Estimated by a model fitted to DFT

We ran estimated r²SCAN+rVV10 on I4/m Nb5Te4(110) on I4/mcm Nb5Ge3(211) and found that its ideal work of separation is 1.61 J/m².